Formula  Theory  Remark  Result
LaAlxGa1−xO3 (x = 0.5)–BaxSr1−xTiO3 (x = 0.5) heterointerface, (001) orientation, at the in-plane lattice constant of NaTaO3  an ML model of a dielectric-dependent hybrid + spin-orbit coupling  this method failed a lab check  band offset CBM(Ba0.5Sr0.5TiO3) − CBM(LaAl0.5Ga0.5O3) -2.13 eV
BaTiO3–AgTaxSb1−xO3 (x = 0.75) heterointerface, (001) orientation, at the in-plane lattice constant of CaTiO3  an ML model of a dielectric-dependent hybrid + spin-orbit coupling  this method failed a lab check  band offset CBM(AgTa0.75Sb0.25O3) − CBM(BaTiO3) 0.29 eV
KxAg1−xNbO3 (x = 0.5)–KTaO3 heterointerface, (001) orientation, at the in-plane lattice constant of CaTiO3  an ML model of a dielectric-dependent hybrid + spin-orbit coupling  this method failed a lab check  band offset CBM(KTaO3) − CBM(K0.5Ag0.5NbO3) 0.58 eV
β-(AlxGa1−x)2O3 (x = 0.625)–β-Al0.25In0.5Ga1.25O3 heterointerface, (001) orientation, at the in-plane lattice constant of β-Ga2O3  an ML model of a dielectric-dependent hybrid + spin-orbit coupling  this method failed a lab check  band offset CBM(β-Al0.25In0.5Ga1.25O3) − CBM(β-Al1.25Ga0.75O3) -1.29 eV
SrZrO3/YInO3 on SrTiO3(001)  an ML model of a dielectric-dependent hybrid + spin-orbit coupling  this method failed a lab check  band offset CBM(YInO3) − CBM(SrZrO3) -0.29 eV
β-Ga2S3/β-Al0.5In0.5GaO3 on β-Al0.5In0.25Ga1.25O3(010)  an ML model of a dielectric-dependent hybrid + spin-orbit coupling  this method failed a lab check  band offset CBM(β-Al0.5In0.5GaO3) − CBM(β-Ga2S3) -0.07 eV
PbTiO3–BaSnxGe1−xO3 (x = 0.25) heterointerface, (001) orientation, at the in-plane lattice constant of BaZrO3  an ML model of a dielectric-dependent hybrid + spin-orbit coupling  this method failed a lab check  band offset CBM(BaSn0.25Ge0.75O3) − CBM(PbTiO3) -1.69 eV
β-Al1.25In0.25Ga0.5O3/β-Al1.5Ga0.5O3 on β-Al0.75Ga1.25O3(001)  an ML model of a dielectric-dependent hybrid + spin-orbit coupling  this method failed a lab check  band offset CBM(β-Al1.5Ga0.5O3) − CBM(β-Al1.25In0.25Ga0.5O3) 0.69 eV